La₂Y₆In₄RuAu [P3m1]; ML-DFT-r2SCAN; elastic constant (C13): 37 GPa
Ba₅Sc₃Eu₈ [R3̄m]; ML-r²SCAN+rVV10; elastic constant (C13): 5 GPa